Machine-learning estimates, not calculations

Formula; Symmetry; Case; Method; Result
rock-salt MgO; -; Ti_Mg substitutional defect as a nearest neighbour of the Al_Mg substitutional defect; ML-predicted HSE06; defect-pair binding energy for Al_Mg(+1) + Ti_Mg(+2) → Al_Mg–Ti_Mg(+3) -0.72 eV
4H-SiC; -; Se in place of one Si atom beside Mg on the Si site; ML-estimated HSE06; complex binding energy with E_F at mid-gap 2 eV
C; Fd-3m; O substituting for C in the first coordination shell of the Au_C substitutional defect; ML-HSE06; binding energy (positive if they attract) (Au_C(-2) + O_C(-1) → Au_C–O_C(-3)) 3.79 eV
monoclinic Ga2O3; -; N on O's site next to interstitial C; ML-estimated HSE06; binding energy (positive if they attract) (N_O(-1) + C_i(0) → N_O–C_i(-1)) 0.66 eV
anatase TiO2; I41/amd; P_O-Y_Ti pair; surrogate HSE06; energy released by the reaction P_O(-1) + Y_Ti(-1) → P_O–Y_Ti(-2) -0.38 eV
bixbyite In2O3; Ia-3; carbon in place of one indium atom next to an extra, interstitial sodium atom; ML-predicted HSE06; binding energy (positive if they attract) (C_In(+1) + Na_i(+1) + 2 e⁻ → C_In–Na_i(0)) 0.54 eV
Hf0.5Zr0.5O2 in hafnia's polar orthorhombic form, with Hf and Zr in alternate (001) planes; -; In substituting for Hf paired with K on the Hf site; estimated HSE06; association energy for In_Hf(-1) + K_Hf(-3) → In_Hf–K_Hf(-4) -0.31 eV
monoclinic ZrO2; -; single Be interstitial directly beside Cl at a site normally held by O; ML-estimated HSE06; defect-pair binding energy for Cl_O(+1) + Be_i(0) → Cl_O–Be_i(+1) 0.24 eV
2H-tungsten diselenide; P63/mmc; interstitial vanadium complexed with a Nb atom occupying a W lattice site; surrogate HSE06; binding energy (positive if they attract) (Nb_W(-1) + vanadium_i(+1) → Nb_W–vanadium_i(0)) 0.56 eV
fluorite CaF2; -; P_F-S_F complex; ML-HSE06; pair binding energy (P_F(+4) + S_F(+3) → P_F–S_F(+7)) -0.04 eV
polar orthorhombic HfO2; -; Y on Hf's site next to interstitial F; ML-predicted HSE06; binding energy (attraction positive) for Y_Hf(-1) + F_i(-1) → Y_Hf–F_i(-2) 0.23 eV
alpha-quartz SiO2; P3221; nearest-neighbor pair of an oxygen interstitial and an arsenic atom occupying an oxygen site; ML-estimated HSE06; binding energy of the neutral pair 3.85 eV